ML-DFT-r2SCAN predicts that a Pa₂TiSbP₂(001) slab (Pmmn) has a specific surface energy of 0.96 J m-2.